Neural-network predictions for materials that may not exist

Formula	Space group	Method	Predicted band gap [eV]
Sb$_{2}$B$_{3}$As$_{3}$Te$_{2}$S	P321, trigonal	ML-HSE	0.93
HfNi$_{3}$O$_{5}$	Pc, monoclinic	ML-HSE	4.23
PbGe7O16	P1	ML-evGW0	5.58
Ga$_{2}$SeO$_{6}$	P4$_{2}$/mnm, tetragonal	ML-HSE	2.34
V$_{3}$TiLi$_{2}$O$_{8}$	C2/c, monoclinic	ML-HSE	1.80
NpH$_{2}$	Fm-3m, cubic	ML-HSE	0.00
CaH$_{4}$C$_{4}$O$_{6}$	C222$_{1}$, orthorhombic	ML-HSE	6.30
CuFeZrSi$_{2}$	I-4m2, tetragonal	ML-HSE	0.00
Be$_{5}$Sc$_{2}$C$_{4}$	P6$_{3}$/mmc, hexagonal	ML-HSE	0.38
NaBaCs$_{2}$F$_{8}$	Immm, orthorhombic	ML-HSE	1.57
Au$_{2}$Mo$_{2}$Ti$_{3}$Sb$_{4}$	Pm, monoclinic	ML-HSE	0.00
Y$_{2}$CaO$_{4}$	Pnma, orthorhombic	ML-GW (G0W0 from r²SCAN)	6.11
ZnHg$_{2}$Se$_{3}$	Imm2, orthorhombic	ML-HSE	0.49
TiHfO3	R-3	ML-GW (G0W0 from r²SCAN)	0.86
NaPu2Br8	C2/m	ML-HSE	0.00
Y2Sc2Sn2C	I212121	ML-HSE	0.00
Sr$_{3}$AsP$_{2}$	P-62m, hexagonal	ML-HSE	1.04
AlCuGeTe$_{4}$	I-4, tetragonal	ML-HSE	0.79
ordered K$_{0.5}$Na$_{1.5}$PbO$_{3}$	Cc, monoclinic	ML-HSE	2.37
Ac$_{2}$O$_{3}$	Pbcn, orthorhombic	ML-DD-r²SCANH	5.42
Sc$_{5}$RbSe$_{8}$	C2/m, monoclinic	ML-HSE	1.86
HgTlF$_{2}$	Pm, monoclinic	ML-HSE	1.88
SnO(SeO4)	Pnma	ML-HSE	3.68
Ba4Sb2SiS11	Cmc21	ML-HSE	2.43